Estimates, from a fitted model

Regarding K4UTi8O20, its ML-estimated volume per atom is 13.1 Å³.

The room-temperature ML-estimated formation enthalpy for W<sub>2</sub>U is approximately 0.18 eV/atom.